formula & symmetry & theory & formation enthalpy [eV per atom] \\
\hline
As2 Cl1 La3 & Immm & ML-r2SCAN+D4 & -2.0 \\